These calculated values have been blurred a little, so none is exact

formula	system	theory	+1/0 thermodynamic level below the CBM [eV]
wurtzite AlN	complex of a Ge_Al substitution and a N atom at an interstitial site	approximate HSE06	3.45